Within ML-r2SCAN+rVV10, orthorhombic TlPdGeSe3 (#62) is found to have an electron effective mass m* of 0.60 m₀.

Within ML-r²SCAN, monoclinic C10H11BrO2 (#4) is found to have an electron effective mass m* of 5.9 m₀.